Sc4MgC2Au (P-6m2)
functional: ML-r²SCAN
absorptance averaged over the solar spectrum in the opaque limit: 49.9 %

BaAg2Al2 (I4/mmm)
functional: ML-r²SCAN
absorptance averaged over the solar spectrum in the opaque limit: 33.8 %

orthorhombic Hf5Hg3In3MgSc2 (Cmmm, orthorhombic)
functional: ML-r²SCAN
absorptance averaged over the solar spectrum in the opaque limit: 43.7 %

tetragonal AsB2Ti5 (I4/mcm, tetragonal)
functional: ML-r²SCAN
absorptance averaged over the solar spectrum in the opaque limit: 47.4 %

orthorhombic Na3Ti4Zn (Pmmm, orthorhombic)
functional: ML-r²SCAN
absorptance averaged over the solar spectrum in the opaque limit: 42.0 %

cubic Al7Sr8 (P213, cubic)
functional: ML-r²SCAN
absorptance averaged over the solar spectrum in the opaque limit: 44.1 %

orthorhombic Ba2Ru3Ta5 (Ibam, orthorhombic)
functional: ML-r²SCAN
absorptance averaged over the solar spectrum in the opaque limit: 46.2 %

tetragonal BaCuTe2 (P4/nmm, tetragonal)
functional: ML-r2SCAN+rVV10
absorptance averaged over the solar spectrum in the opaque limit: 63.0 %

tetragonal CuHf2Rh (P4/mmm, tetragonal)
functional: ML-r²SCAN
absorptance averaged over the solar spectrum in the opaque limit: 39.8 %

tetragonal AuCaZn3 (I4mm, tetragonal)
functional: ML-r²SCAN
absorptance averaged over the solar spectrum in the opaque limit: 21.5 %

rhombohedral Fe7MoNbSn2Th2 (R-3m, rhombohedral)
functional: ML-r²SCAN
absorptance averaged over the solar spectrum in the opaque limit: 41.1 %

Y6C2Bi3 (I4/mmm)
functional: ML-r²SCAN
absorptance averaged over the solar spectrum in the opaque limit: 61.2 %